Machine-learning estimates, not calculations

{"compound": "Fm-3m Al(110) on R-3 ZnPdF6(01-12)", "method": "ML-estimated r2SCAN+rVV10", "remark": "this method failed a lab check: work of separation", "work of separation [J/m²]": 4.84}
{"compound": "413 MAX phase AlTi₄N₃(0001) on top of rhombohedral Sr₂NI(0001)", "method": "ML-estimated r2SCAN+rVV10", "remark": "this method failed a lab check: work of separation", "work of separation [J/m²]": 0.68}
{"compound": "cubic LaPt₂(110) on top of NiAs-type RhTe(10-10)", "method": "ML-estimated r2SCAN+rVV10", "work of separation [J/m²]": 2.01}
{"compound": "Ag(001) on NbSi2(0001) (C40 structure)", "method": "ML-estimated r2SCAN+rVV10", "remark": "this method has passed no lab check, and failed one on pairs that react", "work of separation [J/m²]": 2.31}
{"compound": "bct In(101) on top of cubic GaN(111)A", "method": "ML-estimated r2SCAN+rVV10", "remark": "this method failed a lab check: work of separation", "work of separation [J/m²]": 2.25}
{"compound": "orthorhombic Ta₅B₆(010) on top of bcc Cr(110)", "method": "ML-estimated r2SCAN+rVV10", "work of separation [J/m²]": 5.53}
{"compound": "face-centered cubic Pd(111) on top of hexagonal YSi₂(11-20)", "method": "ML-estimated r2SCAN+rVV10", "work of separation [J/m²]": 3.85}
{"compound": "Imm2 Cu2GeTe3(101) on P63/mmc Hf(10-11)", "method": "ML-estimated r2SCAN+rVV10", "work of separation [J/m²]": 2.72}
{"compound": "rhombohedral NiS(11-20) on top of trigonal MgO₂H₂(0001)", "method": "ML-estimated r2SCAN+rVV10", "remark": "this method failed a lab check: work of separation", "work of separation [J/m²]": 0.39}
{"compound": "P63/mmc Be(0001) on Fd-3m LaRu2(111)", "method": "ML-estimated r2SCAN+rVV10", "work of separation [J/m²]": 2.6}
{"compound": "Pnma SrNbO3(100) on P63/mmc RhTe(10-10)", "method": "ML-estimated r2SCAN+rVV10", "work of separation [J/m²]": 1.35}
{"compound": "P42/mnm V8N(100) on P-3m1 Ta2C(01-11)", "method": "ML-estimated r2SCAN+rVV10", "work of separation [J/m²]": 4.98}
{"compound": "cubic SrF₂(110) on top of rhombohedral NaInSe₂(10-14)", "method": "ML-estimated r2SCAN+rVV10", "work of separation [J/m²]": 0.57}
{"compound": "orthorhombic Ca₂Si(011) on top of B3 AlSb(110)", "method": "ML-estimated r2SCAN+rVV10", "work of separation [J/m²]": 1.27}
{"compound": "Fdd2 Y3Ge5(011) on I-4 Cu2ZnSnSe4(100)", "method": "ML-estimated r2SCAN+rVV10", "remark": "this method failed a lab check: work of separation", "work of separation [J/m²]": 1.46}
{"compound": "tetragonal TiGa₃(112) on top of PbFCl-type LaSF(101)", "method": "ML-estimated r2SCAN+rVV10", "remark": "this method failed a lab check: work of separation", "work of separation [J/m²]": 0.95}
{"compound": "R-3m KNdS2(10-11) on R-3m SnSb2Te4(0001)", "method": "ML-estimated r2SCAN+rVV10", "work of separation [J/m²]": 0.24}
{"compound": "Au(001) on VN(001) (rock salt structure)", "method": "ML-estimated r2SCAN+rVV10", "remark": "this method has passed no lab check, and failed one on pairs that react", "work of separation [J/m²]": 1.6}
{"compound": "Cmcm TaB(010) on P-6m2 WC(10-10)", "method": "ML-estimated r2SCAN+rVV10", "work of separation [J/m²]": 5.73}
{"compound": "P63/mcm Zr5Al3C(10-10) on Fm-3m HoTe(100)", "method": "ML-estimated r2SCAN+rVV10", "work of separation [J/m²]": 1.57}
{"compound": "Im-3m Li(110) on P63/mcm Y5Si3(0001)", "method": "ML-estimated r2SCAN+rVV10", "work of separation [J/m²]": 1.49}
{"compound": "orthorhombic SrGd₂O₄(001) on top of cubic BAs(110)", "method": "ML-estimated r2SCAN+rVV10", "work of separation [J/m²]": 1.16}
{"compound": "Pnma Ir2Si(100) on Pm-3m YMg(110)", "method": "ML-estimated r2SCAN+rVV10", "work of separation [J/m²]": 4.31}
{"compound": "monoclinic Ta₆S(001) on top of tetragonal Ti₅Se₄(110)", "method": "ML-estimated r2SCAN+rVV10", "work of separation [J/m²]": 2.49}
{"compound": "Mg(0001) on HfSiO4(100) (zircon structure)", "method": "ML-estimated r2SCAN+rVV10", "remark": "this method failed a lab check: a work of adhesion's change between two substrates", "work of separation [J/m²]": 0.82}
{"compound": "3C-Ag(100) on top of cubic Cu₃TaSe₄(100)", "method": "ML-estimated r2SCAN+rVV10", "remark": "this method failed a lab check: work of separation", "work of separation [J/m²]": 1.01}
{"compound": "Pnma MoO3(100) on R-3m RbErS2(10-14)", "method": "ML-estimated r2SCAN+rVV10", "work of separation [J/m²]": 0.47}
{"compound": "tetragonal CdSnP₂(110) on top of cubic CdS(110)", "method": "ML-estimated r2SCAN+rVV10", "work of separation [J/m²]": 1.3}
{"compound": "orthorhombic Ni₂Si(001) on top of cubic SrZrO₃(110)", "method": "ML-estimated r2SCAN+rVV10", "remark": "this method failed a lab check: work of separation", "work of separation [J/m²]": 1.64}
{"compound": "tetragonal ZrSiS(001) on top of Cu3Au-type NbIr₃(100)", "method": "ML-estimated r2SCAN+rVV10", "work of separation [J/m²]": 2.5}
{"compound": "cubic La(111) on top of cubic YNiBi(110)", "method": "ML-estimated r2SCAN+rVV10", "remark": "this method failed a lab check: work of separation", "work of separation [J/m²]": 2.03}
{"compound": "cubic ScPt₃(111) on top of CaCu5-type YCo₅(10-10)", "method": "ML-estimated r2SCAN+rVV10", "work of separation [J/m²]": 3.62}